Approximate values from a learned model for materials that may not exist (not calculations)

## Ca5SrP4 (space group Cm)
ML-r²SCAN+rVV10 results
remark: without LO-TO splitting
highest phonon wavenumber at q = 0 (without LO–TO splitting): 304 cm-1

## ZnTe(110) (F-43m) with a Ca3BiN(110) (Pm-3m) overlayer
ML-r²SCAN+rVV10 with HSE06 band edges results
valence band discontinuity ΔEv (positive if higher in Ca3BiN): 1.7 eV